trirutile MgTa<sub>2</sub>O<sub>6</sub>, N substitutional on O, under the most favorable growth conditions for the defect / ML-r2SCAN with HSE06 band edges (remark: further charges may be stable) / formation energy with Fermi level in mid gap 1.66 eV
amorphous silicon yttrium titanium oxide (Y/(Si+Y+Ti) = 0.35, Ti/(Si+Y+Ti) = 0.15) / ML-r2SCAN meta-GGA (remark: a learned potential made the glass) / formation energy -3.26 eV/atom
(Zr,Ti)O<sub>x</sub>-inserted amorphous SiO<sub>2</sub>/HfO<sub>2</sub> (inserted cations: 75% Zr, 25% Ti) / ML-r2SCAN meta-GGA (remark: a learned potential made the glass; this method failed a lab check; the HfO2 is largely crystalline) / threshold shift -0.063 V
face-centered cubic Pt, Ge as a dilute alloying solute / ML-r2SCAN meta-GGA / heat of solution from its element -0.72 eV
amorphous Te7Se93 / ML-r2SCAN+rVV10 (remark: a learned potential made the glass) / formation energy 0.09 eV/atom
Sm<sub>8</sub>Mg<sub>3</sub>Zr<sub>4</sub>C<sub>3</sub>S<sub>6</sub> [R-3m], (10-14)-oriented surface / ML-r2SCAN meta-GGA / surface energy 1.04 J/m2
amorphous S-Se-Ge-Sb (34 at.% Se, 12 at.% Ge and 10 at.% Sb, balance S) / ML-r2SCAN meta-GGA (remark: a learned potential made the glass) / static dielectric constant 8.9
Ag<sub>2</sub>SrGeSe<sub>4</sub> [I-42m], N substitutional on Se / ML-HSE06 hybrid DFT (remark: further charges may be stable) / transition level above valence band (0/-1) 0.02 eV
Hf<sub>4</sub>V<sub>9</sub>In<sub>3</sub>Ni<sub>2</sub>Hg<sub>6</sub> [I4/mmm] / ML-r2SCAN meta-GGA / predicted band gap 0.00 eV
amorphous Sb-Se-Si-S (31 at.% Se, 21 at.% Si and 16 at.% S, balance Sb) / an ML model of a learned potential / density 3.90 g/cm³
Mn<sub>5</sub>BrO<sub>6</sub> [P4/mmm] / ML-r2SCAN+U (remark: without LO-TO splitting) / highest zone-center phonon frequency 603 cm-1
MgCdSi<sub>2</sub>Ag<sub>4</sub>Se<sub>8</sub> [P2/m], carriers: electrons / ML-HSE06 with spin-orbit coupling where it matters, over all directions / mean electron effective mass 0.188 m_e
Cs<sub>6</sub>K<sub>3</sub>Ag<sub>3</sub>P<sub>10</sub> [P-1] / ML-HSEsol (remark: without LO-TO splitting) / highest zone-center phonon frequency 489 cm-1
NaAgSiF<sub>6</sub> [Immm], Ag vacancy, under the most favorable growth conditions for the defect / ML-r2SCAN+rVV10 with HSE06 band edges (remark: further charges may be stable) / formation energy with Fermi level in mid gap -0.44 eV
amorphous hafnium aluminum titanium oxide (Al/(Hf+Al+Ti) = 0.31, Ti/(Hf+Al+Ti) = 0.28) / ML-r2SCAN+rVV10 (remark: a learned potential made the glass) / formation energy -3.47 eV/atom
Cd(10-10)/single-layer MoS<sub>2</sub> junction / ML-r2SCAN+rVV10 / unrelaxed work of separation 0.44 J/m²